Predictions of a model fitted to DFT for possibly hypothetical materials (not calculations).

ML-r2SCAN with HSE06 band edges gives the point defect S_{N} in monoclinic Ca3Ga2N4 in C2/c, no. 15 (remark: further charges may be stable) a transition level above valence band (0/-1) of 2.8 eV.
ML-r2SCAN+rVV10 with HSE06 band edges gives Fm-3m NaF(100) on Immm LiC(011) a valence offset (film less substrate) of -2.8 eV.
ML-r2SCAN, quasi-harmonic to first order gives monoclinic CrFeSi2 in P21, no. 4 a mean linear thermal expansion at 300 K by r2SCAN of 10 10⁻⁶/K.
ML-r2SCAN+rVV10 predicts that monolayer MoSe2 on Tl(0001) has a unrelaxed work of separation of 0.5 J/m².
ML-HSE06 + spin-orbit coupling predicts that the interface of ZnS0.0625Se0.8125Te0.125 with Al0.3125Ga0.6875As0.625P0.375 (substrate: GaAs(001)) (remark: this method failed a lab check) has a hole barrier from the first layer into the second of -0.4 eV.
ML-HSE06 gives trigonal F6K3Rh in P-3c1, no. 165 a predicted band gap of 4.8 eV.
ML-r2SCAN+rVV10 gives C15H14N2OSe in P-1 a predicted band gap of 2.5 eV.
ML-HSE06 predicts that the point defect O_{i} in orthorhombic Al3CsO20P6 in Aea2, no. 41 (remark: further charges may be stable) has a transition level above valence band (+1/0) of 1.4 eV.
ML-r2SCAN+rVV10 gives Rb4IBr3 in Cmmm a hole mass of 3.2 m_e.
ML-r2SCAN gives monoclinic Mn3PtSi4 in Pm, no. 6 a formation energy of -0.4 eV per atom.
ML-r2SCAN+rVV10 predicts that monoclinic C4H3AgN2O in P21/c, no. 14 has a hole mass of 3.2 m_e.
ML-r2SCAN+rVV10 gives Fm-3m Cu(110) on Fd-3m Ge(111), fit 3 (remark: this method failed a lab check) a work of separation of 2.5 J/m².
ML-r2SCAN+rVV10 with HSE06 band edges gives Fm-3m Au(111) on F-43m InP(110) (remark: this method failed a lab check) an electron barrier of 0.4 eV.
ML-r2SCAN+rVV10 predicts that R-3m Bi(01-12) on C2/m In2Ge2O7(110) (remark: this method failed a lab check) has a work of separation of 0.5 J/m².
ML-r2SCAN gives the (1 0 0) surface of tetragonal Ca2Pt2Sr in P4/mbm, no. 127 a surface energy of 0.8 J/m².
ML-r2SCAN gives Nb at infinite dilution in hexagonal Al in P63/mmc, no. 194 a heat of solution from its element of -1.0 eV.
ML-r2SCAN+rVV10 predicts that the (111) surface of MgSO4·H2O in C2/c has an ionization potential of 7.4 eV.
ML-r2SCAN gives Sc3VGeO9 in C2221 a static dielectric constant of 34.
ML-r2SCAN gives orthorhombic AgRbS in Pnma, no. 62 (remark: without LO-TO splitting) a highest zone-center phonon frequency of 337 cm⁻¹.
an ML model of the study of adsorption in HSE06+D4 (starting from r2SCAN+rVV10's structures) predicts that the (0001) surface of trigonal HfIr6Mo3Rh4Y in P3m1, no. 156 has an adsorption energy of CO by HSE06+D4 of -2.2 eV.
ML-r2SCAN gives crystalline V3ZrC4 in contact with amorphous Al2O3, with 7 interfacial O atoms per nm² (remark: a learned potential made the glass) a unrelaxed work of separation of 2.2 J/m².
ML-r2SCAN gives amorphous magnesium titanium silicon oxide (Mg0.45Ti0.31Si0.24O1.55) (remark: a learned potential made the glass) a formation energy of -3.0 eV/atom.
ML-r2SCAN predicts that TaNbAu in Fddd has a predicted band gap of 0.0 eV.
ML-r2SCAN gives CdHf in contact with amorphous ZrO2 (remark: a learned potential made the glass) a unrelaxed work of separation of 2.2 J/m².